Estimates, from a fitted model

# ML-estimated linear thermal expansion coefficient [10⁻⁶/K]; ML-estimated volume per atom [Å³/atom]; ML-estimated enthalpy of formation from the elements [eV/atom]; ML-estimated total thermal conductivity [W/mK]
Co(ORb)3 24.5 21 -1.5 1.1
neodymium pyrogermanate 8.2 13.3 -2.9 2.2
Zn0.75Cu0.25O [F-43m] 6.0 11.6 -1.5 9
ZnAgSb 20.3 21 -0.07 19
Cu2F 18.6 12.0 -0.9 50
PbMnIrS6 10.9 20 -0.49 3.5
Er3GeN [Pm-3m, #221] 10.1 19.9 -1.2 12
Ga2Mn3Si3O12 6.5 10.2 -2.7 3.6